Crystal	Symmetry	Functional	Elastic stiffness constant C$_{11}$ [GPa]
Sc6As2P3Te	C2/m	ML-r2SCAN	178
Ba$_{3}$Sr$_{2}$La$_{3}$Zn$_{4}$Pd$_{10}$	R3m, #160	ML-r2SCAN	94
Pu2O5	C2/c	ML-r2SCAN+U	199
PuAl$_{4}$AuO	P$\bar{6}$2m, #189	ML-r2SCAN	183
Ni$_{2}$TiO$_{5}$	P1, #1	ML-r2SCAN+U	299
GdIr$_{5}$	P6/mmm, #191	ML-r2SCAN	377
Zn$_{8}$Mg$_{2}$Al	P4/mmm, #123	ML-r2SCAN	89
Al$_{5}$CuGe$_{2}$Pd$_{7}$Au$_{13}$	P2$_{1}$/m, #11	ML-r2SCAN	195